Machine-learning estimates, not calculations

We ran estimated HSE06 on Br substituting for O beside substitutional Ba on the Hf sublattice in monoclinic HfO2 (space group P21/c) (remark: shallow levels aren't counted) and found that its ε(+3/+1) referenced to the valence band edge is 0.89 eV.
When Al on Si's site next to Al on Si's site in 4H-SiC is calculated with estimated HSE06 (remark: shallow levels aren't counted), the 0/-1 ionization level above the VBM is 0.25 eV.